ML estimates for known or invented materials (not calculations)

CaY14ZrIn4N8 [P-3m1] | ML-r2SCAN | E_coh per atom 5.36 eV atom⁻¹
rhombohedral Ba6Rh2Sb [No. 148] | ML-r2SCAN | visible light transmittance of a 10 nm film 38.8 %
orthorhombic PuCuMo4 [No. 51] | ML-r2SCAN | magnitude of the spin polarization at the Fermi level 0.8 %
orthorhombic CaCuSb2 [No. 63], neutral calcium monovacancy, Ca-rich | ML-r2SCAN | formation energy before relaxation 3.38 eV